Estimates, from a fitted model

Columns: ML-estimated elastic constant C33 [GPa]; ML-estimated Debye temperature [kelvin]
F, 11 160
K₂CuO₂ [I4/mmm], 90 300
Ca3O7Pt2, 250 390
CdS₀.₉₅O₀.₀₅, 90 210
HgIF, 40 120
Ta₀.₂V₀.₈N₀.₉₂₇ [P-6m2], 751 770
HoNi₂B₁.₈Ga₀.₂C, 270 410
ZrSe₄, 61 200
cesium ozonide (CsO₃), 35 150
Ag₀.₀₅₇Ge₀.₉₄₃Pt₂, 260 220
hafnium monosulfide (HfS), 270 340
Ti₀.₉₂Cu₀.₀₈B₁.₉₇, 420 1100
Hf₂Al₂Si₂O₁₁, 340 600
LiKSeO₄ [P6₃], 57 320
MnRu₂Si₂, 360 430
Mg₀.₉₆H₂Rh₀.₀₄O₂, 51 580
NiN2O2, 100 390
Mg₀.₉₉Mn₀.₀₁O₂H₂, 49 580
ReP, 480 400
PdBrF, 43 180
HoB2Ru2C, 350 390
MgCrBr₂F₁₁, 35 210
FeSn₂Al₄O₂, 150 330
Sc₃Co₃Al₇Si₅, 230 550
germanium carbide (GeC), 410 740
Mn₂.₈₆Sn₁.₁₄, 150 280